Calculated results with some random noise added

Q: What does approximate HSE06 give for Ti on the Si sublattice and the N_i defect on neighbouring sites in 4H-SiC (remark: Ti_Si–N_i can rearrange into a lower defect; N_i can rearrange into a lower defect)?
A: The energy gain upon Ti_Si(0) + N_i(0) → Ti_Si–N_i(0) is 0.96 eV.